Machine-learning estimates, not calculations

Formula	Method	Remark	Work of separation [J/m²]
fcc silver (111)/monoclinic HZO (102) [ferroelectric hafnia (210)] interface	ML-estimated r²SCAN+rVV10	this method failed a lab check: work of separation	0.88
pyrochlore bismuth ruthenate (100)/cubic Sc₄C₃ (100) interface	ML-estimated r²SCAN+rVV10	this method failed a lab check: work of separation	3.43
cubic TaIr₃ (111)/tetragonal NbPd₃ (001) interface	ML-estimated r²SCAN+rVV10	-	5.4
413 MAX phase AlTi₄N₃ (0001)/C15 YNi₂ (100) interface	ML-estimated r²SCAN+rVV10	-	4.08
hexagonal titanium diboride (101̄2)/cubic barium oxide (100) interface	ML-estimated r²SCAN+rVV10	this method failed a lab check: work of separation	1.72
P4132 Nb3Al2C(100) on Fm-3m NaF(100)	ML-estimated r²SCAN+rVV10	this method failed a lab check: work of separation	0.85
I4/mmm TiAl3(001) on P-3m1 CaI2(0001)	ML-estimated r²SCAN+rVV10	this method failed a lab check: work of separation	0.4
Cu₃Au (111) on a β-gallia-type alumina (100) substrate	ML-estimated r²SCAN+rVV10	this method failed a lab check: a work of adhesion's change between two substrates	0.61